Rough figures, taken from calculations and perturbed at random

diamond, Si on the C sublattice with As occupying one C site as its nearest neighbour by approximate HSE06 -> transition level below conduction band (+1/-1) 1.27 eV
monoclinic HfO2 (P21/c), nearest-neighbour pair of a vacancy left by a missing Hf atom and one Li atom in an interstitial position by approximate HSE06 (remark: the atom fills the vacancy; v_Hf(-4) may not be converged) -> fixed-charge binding energy for v_Hf(-4) + Li_i(+1) → v_Hf–Li_i(-3) 4.06 eV
zircon, ZrSiO4, oxygen vacancy paired with the oxygen vacancy by approximate HSE06 -> binding energy of the 0 complex -0.01 eV
wurtzite AlN, Mg substituting for Al paired with Mg on the Al site by approximate HSE06 -> depth of the -1/-2 level below the CBM 3.83 eV